ML estimates for possibly hypothetical materials (not calculations).

ML-r²SCAN+rVV10 shifted to the HSE06 gap gives orthorhombic CsRb2Mn4H10 (Aea2) an onset of direct absorption at 1 per μm of 2.54 eV.